Task: estimate the ML-r2SCAN+rVV10 result for a-Si–Sb–Te–S (7 at.% Si, 33 at.% Sb, 26 at.% Te and 34 at.% S) (remark: a learned potential made the glass).
Answer: mass density 4.6 g/cm^3

Q: What does ML-r2SCAN+rVV10 give for CsLuS2 (P63/mmc) (remark: without LO-TO splitting)?
A: The ω_max(Γ) is 297 cm^-1.

Q: What does ML-r2SCAN give for the (010) surface of Li3Cr4Ga3S12 (Fmm2)?
A: The IP is 5.7 eV.

Task: estimate the ML-r2SCAN result for the (101) surface of La6Nb2C7 (C2).
Answer: electron work function 2.6 eV

Task: estimate the ML-r2SCAN result for tetragonal MgRhAl (P4/nmm, #129).
Answer: shear modulus μ 52 GPa

Task: estimate the ML-r2SCAN result for BaHoGe2Pt5 (P1).
Answer: ΔEf -0.9 eV atom⁻¹

Q: What does ML-r2SCAN+rVV10 with HSE06 band edges give for a rhombohedral NaTmS2(10-14)/t-ZrO2(100) junction, lattice match 2 (remark: 4f levels left out)?
A: The barrier height for holes going from the film to the substrate is 2.1 eV.

Q: What does ML-r2SCAN+rVV10 with HSE06 band edges give for the single-layer PtTe2/Co(10-10) interface (remark: this method failed a lab check)?
A: The n-type Schottky barrier is 1.0 eV.